| Formula | Theory | Dipole-induced potential shift at the interface [eV] |
|---|---|---|
| orthorhombic BaBr$_{2}$(001) deposited on trigonal La$_{2}$O$_{3}$(0001), coincidence cell 4 | ML-r2SCAN+rVV10 | -0.05 |
| ferroelectric orthorhombic HfO$_{2}$(210) deposited on α-CdP$_{2}$(100) | ML-r2SCAN+rVV10 | -0.15 |
| hexagonal V$_{2}$AlC(0001) deposited on tetragonal CuInSe$_{2}$(110) | ML-r2SCAN+rVV10 | 0.42 |
| cubic ZrIr$_{3}$(100) deposited on trigonal MgAl$_{2}$C$_{2}$(0001) | ML-r2SCAN+rVV10 | 1.59 |
| P-4m2 AlInAs2(100) [zincblende (110)] on Cm AlGa3N4(010) [wurtzite (11-20)] | ML-r2SCAN+rVV10 | 0.26 |
| orthorhombic Ru$_{2}$Si(010) deposited on NaCl-type NaH(100) | ML-r2SCAN+rVV10 | 3.11 |
| rhombohedral BaTiO$_{3}$(11$\bar{2}$0) deposited on tetragonal SnO$_{2}$(100), coincidence cell 2 | ML-r2SCAN+rVV10 | -1.82 |
| cubic SrPd$_{2}$(110) deposited on orthorhombic SrN$_{6}$(001) | ML-r2SCAN+rVV10 | -0.88 |